| crystal | space group | system | method | remark | result |
|---|---|---|---|---|---|
| thallium copper fluoride Tl2CuF8 | C2/m | (20-1) face | ML-DFT-r2SCAN | - | surface energy per unit area 0.32 J m-2 |
| Sb(0001) in contact with zircon-type HfSiO4(100) | - | - | ML-r2SCAN+rVV10 with HSE06 band edges | - | n-type Schottky barrier height 2.67 eV |
| Fe3Si/GaAs(001) contact | - | - | ML-r2SCAN with HSE06 band edges | this method failed a lab check | n-type Schottky barrier height 0.60 eV |
| amorphous As40W15Te45 | - | - | ML-r2SCAN with HSE06's shift | a learned potential made the glass; this method failed a lab check | estimated E_Tauc 0.91 eV |
| cubic antiperovskite Ba3AsN | - | - | ML-DFT-r2SCAN | - | me* 0.32 m₀ |
| body-centered cubic Nb(111)/orthorhombic TiSi(001) stack | - | - | ML-r2SCAN+rVV10 | this method failed a lab check | interface separation energy 3.81 J m-2 |
| cesium zinc palladium fluoride Cs2ZnPdF6 | Fm-3m | - | ML-DFT-r2SCAN | - | electronic part of the relative permittivity (εel) 3.14 |
| tetragonal NbPd3(001)/orthorhombic SrGa2Te4(010) interface | - | - | ML-r2SCAN+rVV10 with HSE06 band edges | this method failed a lab check | n-type Schottky barrier height -0.20 eV |
| body-centered cubic Ag3PO4(100)/cubic InP(100) stack, lattice match 2 | - | - | ML-r2SCAN+rVV10 | this method failed a lab check | interface separation energy 1.74 J m-2 |
| MgSnAs2 | I-42d | (110) surface | ML-r2SCAN+rVV10 | - | surface energy per unit area 0.77 J m-2 |
| BaCa3SeS3F24 | Cm | absolute temperature 300 K | ML-DFT-r2SCAN | - | lattice thermal conductivity κ_pure of isotopically pure material 0.66 W/mK |
| Mg3BeTe4 | P-43m | - | ML-r2SCAN0 | without LO-TO splitting | highest Γ-point phonon frequency 381 1/cm |
| amorphous Sb14Ge11S52Te23 | - | - | an ML model of a learned potential | - | volumetric mass density 3.95 g/cc |
| sodium palladium boride Na3Pd4B4 | Immm | B–Pd antisite pair, charge: 0 | ML-DFT-r2SCAN | - | total energy change on exchanging the positions of two nearby atoms 2.09 eV |
| cubic YH2(111)/tetragonal TlInSe2(110) interface | - | - | ML-r2SCAN+rVV10 with HSE06 band edges | this method failed a lab check | n-type Schottky barrier height -0.26 eV |
| alpha-NaFeO2-type KErSe2 | - | - | ML-r2SCAN+rVV10 | - | me* 0.50 m₀ |
| intermetallic Pt3AlGa2 | P21/m | - | ML-DFT-r2SCAN | - | ΔEf -0.80 eV atom⁻¹ |
| LaSi2 | Cmmm | (061) surface | ML-DFT-r2SCAN | - | vacuum work function 3.59 eV |
| MnFeGe2O6 | C2/c | (010) face, from the bulk band edges | ML-r2SCAN+U | - | ionization potential 5.56 eV |
| lanthanum oxide | P-3m1 | N incorporated on the O sublattice | ML-PBE0 | further charges may be stable | (0/−1) CTL above the VBM 2.50 eV |
| C14H18F2P2 | C2 | - | ML-DFT-HSE06 | - | estimated band gap 4.91 eV |
| Al3Nb gate electrode on amorphous HfSiO4 | - | - | ML-DFT-r2SCAN | a learned potential made the glass | unrelaxed work of adhesion 1.10 J m-2 |
| hcp Er(0001)/CsCl-type ErMg(111) stack, lattice match 3 | - | - | ML-r2SCAN+rVV10 | this method failed a lab check | interface separation energy 2.23 J m-2 |
| TiAl6GeRuO15 | P-1 | - | ML-r2SCANh | - | electronic part of the relative permittivity (εel) 4.02 |